Throughout this document, values are a machine-learned model's estimates of what the named functional would produce, not calculations or measurements. Some random noise has been added.

The ML-HSE06 number for the neutral-pair binding energy (positive when the pair is more stable than its separate neutral parts) of the Ru adatom next to W on the Mo sublattice in ML MoS2 is 1.2 eV.
ML-r2SCAN+rVV10 puts the separation energy per unit area (after relaxation, impurity kept on the side that minimizes the energy) for the TiN(001)/SiC(110) (zinc blende structure) interface with 7.5 Ti atoms per square nanometre (remark: this method failed its lab check) at about 3.0 J/m2.
[ML-HSE06] The binding energy E_b (isolated defects minus complex) for neutral defects for the Fᵢ-Pd_In associate in CuAu-I ordered InGaAs₂ (P-4m2, No. 115, long-range-ordered alloy) is about 0.7 eV.
Note that the ML-r2SCAN interface segregation energy (lowest-energy interface site minus semiconductor bulk site) for an interstitial Cl atom at the interface of Si(111) with an overlayer of Y (hcp) (remark: an idealized interface) is about -5.5 eV.
ML-HSE06 complex binding energy (isolated defects minus complex) for neutral pair from neutral constituents for a N(O)-Ni(i) pair in hexagonal La2O3: 4.0 eV.
When the Zn_i-Sb_O complex in baddeleyite (O2Zr) is treated with ML-HSE06, the binding energy Eb for neutral pair from neutral constituents (energy released on pairing) is about 2.33 eV.
We report the ML-r2SCAN bulk-to-interface segregation energy for the Co interstitial at the interface of Sn on SiGe(110) (remark: an idealized interface) as -1.0 eV.
For the vacancy–Li complex (V_S–Li_i) in 2H-WS2, the binding energy (positive if they attract) (between neutral defects) at the ML-HSE06 level of theory is 1.2 eV.
For Sn(100) in contact with CoSi2(111) (fluorite structure) across an interface containing 9.8 atoms of N per square nanometre (remark: not checked against measurements), the ML-r2SCAN relaxed work of separation (impurity left on the energetically preferred surface) is 1.07 J/m2.
Result for the Ta_i defect trapped by the vacancy-centred Te4V cluster in diamond-cubic germanium, ML-HSE06 level, interstitial binding energy (relative to the existing neutral cluster and a distant neutral interstitial, positive if bound): 1.18 eV.
The table lists the ML-r2SCAN+rVV10 work of separation (relaxed, with the impurity staying on whichever surface gives the lower energy) for an overlayer of Ta(110) on ZrO2-terminated BaZrO3(001) (cubic perovskite structure) with 5.7 Cl atoms per square nanometre at the buried interface (remark: this method failed a lab check: a work of adhesion's change between two substrates) as 0.6 J/m2.
We consider Ca on Mo's site next to interstitial Ag in 2H-MoS2 (P63/mmc), for which the ML-HSE06 pairing energy (neutral pair from neutral constituents, positive = bound) is 1.73 eV.
ML-r2SCAN+rVV10 predicts the relaxed separation work (lower of the values for leaving the impurity on the film or on the substrate) for the interface between W(110) and ZrC(001) (rock salt structure) containing 5.7e14 F atoms per square centimetre (remark: this method has passed no lab check, and failed one on pairs that react) to be about 1.6 J/m2.
Property: E_bind for neutral defects (energy released on pairing); system: the C–Ti complex (C_O–Ti_Be) in wurtzite beryllium monoxide; ML-HSE06 value: 5.7 eV.
ML-r2SCAN | a single Te atom replacing Si at the interface between Pd2Ge (Fe2P type) and Si(111) (remark: an idealized interface) | segregation energy (dopant energy at the best interface site minus that inside the semiconductor) | about -1.1 eV
With exchange and correlation described by ML-HSE06, the binding energy (neutral defects, > 0 is attractive) for the Cr_i-Ta_i complex in zinc blende SiGe (long-range-ordered alloy) is 0.46 eV.
Note on Ag(111) bonded to LaOBr(001) (matlockite structure) with 2.9e14 H atoms per square centimetre in between (remark: this method failed a lab check: a work of adhesion's change between two substrates): work of separation after relaxation with ML-r2SCAN+rVV10 is 0.5 J/m2.
